Machine-learning estimates for real and hypothetical materials.

According to ML-DFT-r2SCAN, the interface between largely disordered CaNb and a-SiO2 (remark: a learned potential made the glass; this method failed a lab check) has an eWF of 2.96 eV.
At the ML-DFT-r2SCAN level, a-Fe60Ga12Ni28 (remark: a learned potential made the glass) shows a density of 8.05 g/cc.
According to ML-DFT-r2SCAN, a NbNi3/CdS (000-1) stack has an interfacial energy σ of 0.70 J m⁻².
According to ML-DFT-r2SCAN, NaLiO [P4/nmm] has a high-frequency dielectric constant of 2.74.